Estimates, from a fitted model

# ML-estimated ΔH_f [eV/atom]; ML-estimated volume per atom [Å³/atom]
As$_{5}$In$_{6}$P, -0.31, 27
CeMg2, -0.12, 28
H$_{2}$MgO$_{5}$W, -2.04, 11.2
Br$_{7}$CsTb$_{2}$, -2.19, 35
Cl$_{4}$InK, -1.67, 30
MgGe, -0.21, 20
Ga$_{4}$Si$_{3}$, -0.03, 19.4
Mg5P3, -0.82, 22
Cl$_{3}$Co, -0.87, 21
NNaZn, -0.23, 12.9
MnNaLi5O5, -2.05, 9.2
CdK$_{2}$O$_{7}$Sb$_{2}$, -1.78, 14.9
BaO$_{4}$Y$_{2}$, -3.68, 15.6
AuO$_{19}$P$_{7}$, -2.10, 13.4
Li$_{0.52}$In$_{1.48}$, -0.21, 23
CI$_{3}$, 0.33, 36